Rough figures, taken from calculations and perturbed at random

1. monoclinic HfO2 [P21/c], Mg-on-Hf substitution adjacent to a single Cu interstitial: approximate HSE06 charge-conserving binding energy for Mg_Hf(-1) + Cu_i(+2) → Mg_Hf–Cu_i(+1) 1.85 eV
2. zinc-blende ZnSe, V_Zn-H_i complex: approximate HSE06 (remark: the host may rearrange around v_Zn–H_i(+1)) stabilization energy of the pair in v_Zn(0) + H_i(+1) → v_Zn–H_i(+1) 1.1 eV
3. wurtzite AlN, Li_Al-Li_Al pair: approximate HSE06 (remark: Li_Al–Li_Al can rearrange into a lower defect) distance of the -2/-3 level below the conduction band 3.55 eV
4. corundum (Al2O3), La at an Al site paired with an Y_Al substitution: approximate HSE06 (remark: some electrons of La_Al–Y_Al(-2) may be the host's own) transition level for -1/-2 relative to the VBM 7.92 eV
5. wurtzite ZnO, Na_Zn-Na_Zn complex: approximate HSE06 (remark: a level of Na_Zn may be missing) neutral binding energy 0.55 eV
6. YOF, interstitially diffusing Hf carrying total charge +4, rhombohedral: approximate HSE06 (remark: r2SCAN's barrier changed by +0.34 eV from the smaller supercell to the larger, so it may not be converged in the cell's size; In r2SCAN the search met a form with two or more host atoms on other elements' sites, 3.1 eV under the path's top; The lowest form's or the saddle's largest moves, in the smaller cell and then in HSE06, add up to over 0.8 Å, so HSE06's value is less sure) energy barrier for diffusion (excluding formation) (within the (0 0 1) plane) 3.48 eV
7. zinc-blende AlAs, 1NN complex of H at an interstitial site with substitutional O on the As site: approximate HSE06 (remark: the host may rearrange around O_As–H_i(-2); at or just beyond a band edge in HSE06) ε(0/-2) above the valence band maximum 2.3 eV
8. Hf0.5Zr0.5O2 in hafnia's polar orthorhombic form, with Hf and Zr in alternate (001) planes, lanthanum at a zirconium site paired with a strontium atom occupying a hafnium site: approximate HSE06 (remark: the host may rearrange around La_Zr–Sr_Hf(+1); the host may rearrange around Sr_Hf(+1)) fixed-charge binding energy for La_Zr(0) + Sr_Hf(+1) → La_Zr–Sr_Hf(+1) 0.29 eV
9. 4H-SiC, N on C's site next to a vacancy of C: approximate HSE06 binding energy associated with N_C(+1) + v_C(0) → N_C–v_C(+1) -0.3 eV
10. β-Ga2O3, Sn at a site normally held by Ga directly beside Zn occupying one Ga site: approximate HSE06 binding energy evaluated at the conduction band's bottom 0.35 eV
11. Si2N2O [Cmc21], interstitial Mn [+2], orthorhombic, unpaired electrons: 5: approximate r2SCAN long-range migration barrier (along [0 0 1]) 0.63 eV
12. beta-Si3N4 [P63/m], C_N substitution next to Ge on the Si site: approximate HSE06 (remark: some electrons of C_N–Ge_Si(-3) may be the host's own) thermodynamic -1/-3 level above the valence band 5.68 eV
13. rock-salt MgO, boron on the magnesium site next to a Li_Mg substitution: approximate HSE06 Fermi-level-dependent binding energy at the valence band's top 1.05 eV
14. Nb, Re substituting Nb and migrating via a Nb vacancy, bcc: approximate r2SCAN rate-limiting migration barrier (in all three dimensions) 1.73 eV
15. litharge-type SnO, N atom occupying an O site paired with a Sn vacancy: approximate HSE06 binding energy (positive if they attract) (between neutral defects) -0.66 eV
16. monoclinic ZrO2, complex of La replacing a Zr atom and Sr on the Zr site: approximate HSE06 (remark: the host may rearrange around La_Zr–Sr_Zr(0); the host may rearrange around Sr_Zr(0)) neutral binding energy 0.94 eV
17. zircon, ZrSiO4, Zr vacancy and the F_O substitutional defect side by side: approximate HSE06 (remark: the host may rearrange around F_O–v_Zr(+1); the host may rearrange around v_Zr(0)) energy released by the reaction F_O(+1) + v_Zr(0) → F_O–v_Zr(+1) 1.43 eV
18. bcc Mo, Mg on the Mo site paired with a Mo vacancy: approximate r2SCAN kinetic barrier to long-range diffusion (in all three dimensions) 2.13 eV
19. zinc-blende SiGe, Ga on Si's site next to Sn on Ge's site, an ordered alloy: approximate HSE06 (remark: Sn_Ge(0) can rearrange into a lower defect) binding energy when E_F lies at mid-gap -0.52 eV
20. zinc-blende CdTe, diffusing H interstitials carrying total charge -1: approximate r2SCAN migration energy (in all three dimensions) 0.4 eV
21. InGaZnO4 [P2/m], Hf_In-F_i pair, an ordered alloy: approximate HSE06 (remark: Hf_In–F_i(+2) can rearrange into a lower defect; Hf_In–F_i can rearrange into a lower defect; F_i(+1) can rearrange into a lower defect; F_i can rearrange into a lower defect) fixed-charge binding energy (q = +2) 0.19 eV
22. zinc-blende ZnTe, N on the Te site paired with P substituting for Te: approximate HSE06 pair binding energy for a Fermi level at the conduction band's bottom -0.31 eV
23. hexagonal GaN, vacant nitrogen site beside manganese substituting for gallium: approximate HSE06 ε(+2/+1) − E_V 0.7 eV
24. hafnon, HfSiO4, first-neighbour pair formed by Si at a site normally held by Hf and substitutional Si on the Hf site: approximate HSE06 energy lowering upon pairing, Si_Hf(0) + Si_Hf(+1) → Si_Hf–Si_Hf(+1) 1.46 eV